SrRaSiS$_4$ [P2$_1$/m], (101) surface, from the bulk band edges; ML-HSE06; ionization potential 5.38 eV